Surrogate-model predictions

crystal; symmetry; case; method; remark; result
argutite (GeO2); -; O on Ge's site next to Zr on Ge's site; estimated HSE06; shallow levels aren't counted; 0/-1 ionization level above the VBM 3.15 eV
β-Ga2O3; C2/m; Cl substituting for O next to interstitial C; ML-predicted HSE06; shallow levels aren't counted; ε(+3/+2) − E_V 2.11 eV